# Neural-network predictions for materials that may not exist

When amorphous Ti55W30Ta15 oxynitride with 50% N is calculated with ML-r²SCAN+rVV10 (remark: a learned potential made the glass), the E_form is -2.0 eV per atom.
We ran ML-r²SCAN+rVV10 on a-SiAlON (21.4 at.% Si, 14.9 at.% Al, 60.5 at.% O and 3.2 at.% N) (remark: a learned potential made the glass) and found that its E_form is -2.9 eV per atom.
We ran ML-r2SCAN meta-GGA on a-B-W-N (27 at.% W and 5 at.% N, balance B) (remark: a learned potential made the glass) and found that its E_form is 0.0 eV per atom.
We ran ML-r²SCAN+rVV10 on Ti-Ge-As metallic glass (12 at.% Ge and 8 at.% As, balance Ti) (remark: a learned potential made the glass) and found that its E_form is -0.3 eV per atom.